# Approximate values from a learned model for known or invented materials (not calculations)

Calculations on Ag11 Sn1 Sr6 Zn5 [Aem2] with ML-DFT-r2SCAN yield an absorption of a small sphere in water (700 to 1350 nm) of 4.50 μm²/μm³. Calculations on Ca1 Ge3 Tb1 [P2_1/m] with ML-DFT-r2SCAN yield an absorption of a small sphere in water (700 to 1350 nm) of 5.26 μm²/μm³. Calculations on Au6 Co5 Hf2 In1 Pd10 [Cm] with ML-DFT-r2SCAN yield an absorption of a small sphere in water (700 to 1350 nm) of 4.57 μm²/μm³. With ML-DFT-r2SCAN, we obtain for Sr8PdGe2 [C2/m] an absorption of a small sphere in water (700 to 1350 nm) of 7.88 μm²/μm³. With ML-DFT-r2SCAN, we obtain for La1 Ni1 Ru1 Y1 [Amm2] an absorption of a small sphere in water (700 to 1350 nm) of 3.91 μm²/μm³. With ML-DFT-r2SCAN, we obtain for Al1 La1 Si1 [I-4m2] an absorption of a small sphere in water (700 to 1350 nm) of 5.52 μm²/μm³. With ML-DFT-r2SCAN, we obtain for Nb2 Ni1 Rh9 [P4/mmm] an absorption of a small sphere in water (700 to 1350 nm) of 2.59 μm²/μm³. Calculations on Al3 Mg3 Zn1 [Cmmm] with ML-DFT-r2SCAN yield an absorption of a small sphere in water (700 to 1350 nm) of 1.80 μm²/μm³.